According to ML-r²SCAN+rVV10 with HSE06 band edges, F-43m InAs(111)A deposited on F-43m GaAs(111)A, fit 4 has a ΔEv (InAs relative to GaAs) of 0.0 eV. At the ML-r²SCAN+rVV10 with HSE06 band edges level, R-3m Sb2Te3(0001) deposited on P63mc GaN(0001)A shows a ΔEv (Sb2Te3 relative to GaN) of 2.5 eV. At the ML-r²SCAN+rVV10 with HSE06 band edges level, Fd-3m MgAl2O4(100) deposited on R-3c TeO3(01-12) shows a ΔEv (MgAl2O4 relative to TeO3) of 0.3 eV. At the ML-r²SCAN+rVV10 with HSE06 band edges level, R-3m LiCoO2(10-14) deposited on P63/mmc WSe2(0001) shows a ΔEv (LiCoO2 relative to WSe2) of -1.2 eV. At the ML-r²SCAN+rVV10 with HSE06 band edges level, P6322 CaTa4O11(10-12) deposited on F-43m InP(100), fit 2 shows a ΔEv (CaTa4O11 relative to InP) of -2.8 eV. At the ML-r²SCAN+rVV10 with HSE06 band edges level, Pnma LaYO3(110) on P-3m1 SnS2(0001) shows a ΔEv (LaYO3 relative to SnS2) of 1.0 eV. At the ML-r²SCAN+rVV10 with HSE06 band edges level, F-43m AlP(110) deposited on P63/mmc MoTe2(0001) shows a ΔEv (AlP relative to MoTe2) of -1.0 eV. According to ML-r²SCAN+rVV10 with HSE06 band edges, P-31m BaSb2O6(10-12) on R-3c Al2O3(11-23), fit 2 has a ΔEv (BaSb2O6 relative to Al2O3) of -0.6 eV. According to ML-r²SCAN+rVV10 with HSE06 band edges, P63mc GaN(10-10) on P4/nmm ThOSe(001) has a ΔEv (GaN relative to ThOSe) of -0.5 eV. According to ML-r²SCAN+rVV10 with HSE06 band edges, Fm-3m Li3Sb(100) deposited on P3221 SiO2(01-11) has a ΔEv (Li3Sb relative to SiO2) of 5.8 eV. At the ML-r²SCAN+rVV10 with HSE06 band edges level, Fm-3m PbS(100) deposited on P21/c Pb2O3(10-2) shows a ΔEv (PbS relative to Pb2O3) of 1.8 eV. At the ML-r²SCAN+rVV10 with HSE06 band edges level, Fm-3m KCl(100) on Fd-3m Ge(111), fit 2 shows a ΔEv (KCl relative to Ge) of -3.8 eV. According to ML-r²SCAN+rVV10 with HSE06 band edges, Cmc21 Cs2S3(010) on P-43m Cu3VSe4(110) has a ΔEv (Cs2S3 relative to Cu3VSe4) of -0.1 eV. According to ML-r²SCAN+rVV10 with HSE06 band edges, Fm-3m Xe(100) deposited on R-3m B6As(01-12) has a ΔEv (Xe relative to B6As) of -1.5 eV. At the ML-r²SCAN+rVV10 with HSE06 band edges level, I4/m CsAgO(100) deposited on Pmn21 Cu2CdSiS4(110) shows a ΔEv (CsAgO relative to Cu2CdSiS4) of -0.1 eV. According to ML-r²SCAN+rVV10 with HSE06 band edges, P63/mmc BaNiO3(10-10) deposited on R-3c InF3(10-14) has a ΔEv (BaNiO3 relative to InF3) of 3.2 eV.